Estimates, from a fitted model

For each compound: ML-estimated elastic stiffness c_44 [gigapascals]; ML-estimated volume per atom [Å³]
cubic Co3Ga (Pm-3m) is 110, 11.75
Ca3Pd2Cl10 is 11, 25.7
MoSr3 is 4.9, 43.7
Sn2.4Si1.6P2.65 is 29, 22.4
In0.96Mg0.04 is 9, 26.1
Mn2.43Fe0.47Ca0.12Al1.98Si2.3Sn0.7O12 is 80, 10.37
F is 1.7, 15.15
La2SF4 is 39, 16.23
Ba0.98Sr0.02O is 35, 21.2
Li3Zn is 18, 17.19
CeAl6 is 52, 19.77
Li2SnH2Se4 is 11, 22.6
Zr0.9Mo0.1 is 30, 22.4
ErTiV is 29, 20.2
Fe0.9Mn0.1 is 120, 12.03
Na2.8K1.2Zr5O12 is 51, 13.63